Machine-learning estimates, not calculations

Compound, Theory, Remark, Work of separation [J/m²]
PrH₂ (111) on Fe₃O₄ (111), estimated r2SCAN+rVV10, -, 2.15
LaRu₂ (110) on Rb₂CaH₄ (001), estimated r2SCAN+rVV10, this method failed a lab check: work of separation, 1.14
Pmmn RuB2(001) on Fm-3m CrN(100), estimated r2SCAN+rVV10, this method failed a lab check: work of separation, 3.26
ZrS (001) on PdGe (011), estimated r2SCAN+rVV10, -, 0.91